LaPd₂Al (P2₁/m) by ML-r²SCAN -> interband imaginary permittivity ε″ at 0.75 eV 47.7
Mn₉Ga₆Co₈Pt₉ (Imma) by ML-r²SCAN -> interband imaginary permittivity ε″ at 0.75 eV 32.8